Surrogate-model predictions (not first-principles results)

Formula  Functional  ΔG_seg at grain boundaries [eV]
Tc in Ti at 750 K  ML-DFT-r2SCAN  -0.44